Estimates for ideal, clean interfaces

We ran surrogate r2SCAN+rVV10 on Fd-3m LiGa(100) on P4/mmm Sr2Nb5O9(001) and found that its work of separation per unit area is 1.64 J/m2.

We ran surrogate r2SCAN+rVV10 on Ca(111)/TiSi2(010) (C49 type) (remark: this method has passed no lab check, and failed one on pairs that react) and found that its interface separation energy is 2.02 J/m2.